Neither calculated nor measured, every value below is a machine-learned model's estimate of what the named method would find. Some random noise has been added.

As for Ba on Si's site next to interstitial Al in diamond cubic Si (Fd-3m), the binding energy of the complex (positive means attraction) for neutral pair from neutral constituents with ML-predicted HSE06 comes out at 3.2 eV.
Evaluating the pairing energy (neutral pair from neutral constituents, positive = bound) for the fluorine–oxygen complex (F_Ge–O_Ge) in diamond-cubic germanium (Fd3̄m, cubic) with ML-predicted HSE06 gives about 1.8 eV.
The short answer is that the ML-predicted HSE06 E$_{bind}$ (neutral defects, energy cost of separating the pair) for Sr on Ge's site next to interstitial Cr in diamond-cubic Ge (Fd-3m) is about 2.4 eV.
Density functional theory with ML-predicted HSE06 puts the E_b (neutral defects, energy cost of separating the pair) for In incorporated on the Ge sublattice adjacent to a Zr interstitial in zinc-blende Si0.5Ge0.5 (compositionally ordered alloy) at 1.4 eV.
The ML-predicted HSE06 number for the stepwise interstitial binding energy of a monovacancy with three As substituted in its first shell in diamond-cubic Ge (Fd-3m) with one Pt atom in an interstitial position attached (remark: all defects neutral) is 3.2 eV.
Modelling Zr_i–F_Si in diamond cubic elemental silicon with ML-predicted HSE06, one finds that the binding energy (positive if they attract) (between neutral defects) is 2.9 eV.
For the aluminum-scandium pair (Al_Ge–Scᵢ) in zinc-blende SiGe (chemically ordered alloy), the complex binding energy (energy released on pairing) for neutral defects at the ML-predicted HSE06 level of theory is 1.6 eV.
If you need the stepwise interstitial binding energy for a single Cu interstitial attached to a vacancy decorated with one Bi on adjacent substitutional sites in α-germanium (remark: all defects neutral), ML-predicted HSE06 gives about 3.0 eV.
If you need the attachment energy (one extra neutral interstitial joining a neutral cluster, positive if bound) for an extra Cl atom between lattice sites trapped by a single Si3V defect in diamond-cubic Ge (Fd-3m), ML-predicted HSE06 gives about 3.0 eV.
The ML-predicted HSE06 functional places the total binding energy (energy released on assembling the neutral cluster from isolated neutral defects) for the dopant-decorated vacancy Ga2MgV in Si at 5.0 eV.
ML-predicted HSE06 predicts the interstitial detachment energy (cost of moving the added interstitial far from the cluster, all species neutral) for diamond-cubic Ge containing Zn at an interstitial site attached to a monovacancy with two In substituted in its first shell to be 3.0 eV.
The predicted binding energy of the complex (isolated defects minus complex) for neutral pair from neutral constituents for Y on Ge's site next to interstitial Zr in diamond-cubic Ge (Fd-3m), using ML-predicted HSE06, is 2.0 eV.
For Co on Ge's site next to interstitial B in zinc-blende SiGe (F-43m, an ordered alloy), ML-predicted HSE06 gives the Eb (neutral defects, positive = bound) as 3.53 eV.
Method: ML-predicted HSE06; property: E_bind for neutral defects (energy released on pairing); structure: the complex formed by nickel at a substitutional site and lithium at a substitutional site in germanium; value: about 1.1 eV.
At the ML-predicted HSE06 level, the attachment energy (one extra neutral interstitial joining a neutral cluster, positive if bound) for Co at an interstitial site trapped by a single Zn4V defect in diamond-cubic Ge (Fd-3m) is 1.4 eV.
